CdCl₃Na (R3̄) / ML-r2SCAN / highest polar longitudinal frequency: 261 cm-1
AsGdMg₂P₈Te₂ (C2) / ML-r2SCAN+rVV10 and r2SCAN / highest polar longitudinal frequency: 458 cm-1
GaNdO₄Ra (P2₁2₁2₁) / ML-r2SCAN / highest polar longitudinal frequency: 706 cm-1
BaO₇P₂Y₂ (P2₁) / ML-r2SCAN and r2SCAN+rVV10 / highest polar longitudinal frequency: 1025 cm-1
HgGaScO4 (I-4) / ML-r2SCAN and r2SCAN+rVV10 / highest polar longitudinal frequency: 766 cm-1
AgCaF₆Sc (P3̄1c) / ML-r2SCAN / highest polar longitudinal frequency: 561 cm-1
ErNaO₆Pt₂ (C2/c) / ML-r2SCAN / highest polar longitudinal frequency: 717 cm-1
Cd₂HgSeTe₂ (C2/m) / ML-r2SCAN and r2SCAN+rVV10 / highest polar longitudinal frequency: 200 cm-1
Br₄MoO (I4) / ML-r2SCAN and r2SCAN+rVV10 / highest polar longitudinal frequency: 855 cm-1
La5Bi3O12 (I212121) / ML-r2SCAN / highest polar longitudinal frequency: 581 cm-1
Cr₂Nb₃O₂₂S₂V (P1̄) / ML-r2SCAN / highest polar longitudinal frequency: 1264 cm-1
Nd2O2Te (I4/mmm) / ML-r2SCAN / highest polar longitudinal frequency: 538 cm-1
SrLaCuSe3 (Cmcm) / ML-r2SCAN / highest polar longitudinal frequency: 212 cm-1
In₂Mg₃S₆ (I4̄m2) / ML-r2SCAN+rVV10 and r2SCAN / highest polar longitudinal frequency: 422 cm-1
CdGa₆Ge₄Ni₂Te₁₆ (P1̄) / ML-r2SCAN+rVV10 and r2SCAN / highest polar longitudinal frequency: 248 cm-1
C₆Si₇ (P222₁) / ML-r2SCAN / highest polar longitudinal frequency: 968 cm-1
BLaMo₃PS₅ (P4̄) / ML-r2SCAN and PBEsol+U / highest polar longitudinal frequency: 641 cm-1
AlInNiO₄ (Fd3̄m) / ML-r2SCAN / highest polar longitudinal frequency: 753 cm-1
Ge₃Li₂O₇ (Pbcm) / ML-r2SCAN / highest polar longitudinal frequency: 905 cm-1
Mn₃S₄Zn (P4̄m2) / ML-r2SCAN+rVV10 and PBEsol+U / highest polar longitudinal frequency: 351 cm-1
beta-dinickel diphosphate / ML-r2SCAN+U and HSE06 / highest polar longitudinal frequency: 1278 cm-1
Al₇BN₈ (Cm) / ML-r2SCAN / highest polar longitudinal frequency: 964 cm-1
F₁₂ThZr₂ (C2/m) / ML-r2SCAN / highest polar longitudinal frequency: 637 cm-1
As₂₃Ba₃Cs₆ (Cc) / ML-r2SCAN+rVV10 and r2SCAN / highest polar longitudinal frequency: 270 cm-1
F₁₄GeSc₂Zn₂ (P3̄) / ML-r2SCAN / highest polar longitudinal frequency: 686 cm-1
Bi₂Ni₃O₆ (P1̄) / ML-r2SCAN / highest polar longitudinal frequency: 643 cm-1
MnO₂RbS₈Si₂Y (Pmn2₁) / ML-r2SCAN and PBEsol+U / highest polar longitudinal frequency: 890 cm-1
Cu₆S₈WZr (F4̄3m) / ML-r2SCAN / highest polar longitudinal frequency: 436 cm-1
HfLaO₆Ta (P3̄1c) / ML-r2SCAN+U and HSE06 / highest polar longitudinal frequency: 724 cm-1
O₄TiZn (C2/m) / ML-r2SCAN+U and HSE06 / highest polar longitudinal frequency: 1064 cm-1
InLu₃O₆ (R3̄) / ML-r2SCAN / highest polar longitudinal frequency: 619 cm-1
Cd₂MgSeTe₂ (Cmc2₁) / ML-r2SCAN and r2SCAN+rVV10 / highest polar longitudinal frequency: 297 cm-1